Machine-learning estimates, not calculations

Task: estimate the ML-r2SCAN+rVV10 result for the InTaO₄(−111)–Pb(111) interface (remark: this method failed a lab check: a work of adhesion's change between two substrates).
Answer: ideal work of separation 0.56 J/m^2

Task: estimate the ML-r2SCAN+rVV10 result for SrNbO₃(010) covered by Mo₂B(001).
Answer: ideal work of separation 4.35 J/m^2

Task: estimate the ML-r2SCAN+rVV10 result for the Sb₂O₃(100)–Ca(111) interface (remark: this method failed a lab check: a work of adhesion's change between two substrates).
Answer: ideal work of separation 0.76 J/m^2

Task: estimate the ML-r2SCAN+rVV10 result for SmRh(110) covered by monoclinic MoO₂(10-1).
Answer: ideal work of separation 2.64 J/m^2